A fitted model's guesses for known or invented materials

| Compound | Symmetry | Case | Functional | Result |
|---|---|---|---|---|
| β-Co | - | Sn at infinite dilution | ML-r2SCAN meta-GGA | heat of solution from its element 0.65 eV |
| ScHf7O16 | Fm-3m | - | ML-r2SCAN meta-GGA | predicted band gap 0.00 eV |
| ordered K0.5Na1.5CuP | Pm | (100) face | ML-r2SCAN meta-GGA | ionization potential 1.84 eV |
| LiTa3N4 | Pmma | (001) face | ML-r2SCAN meta-GGA | adsorption energy of O by r2SCAN -2.03 eV |